Nb2GeS2 (P-3m1) / ML-HSE / estimated bandgap 0.00 eV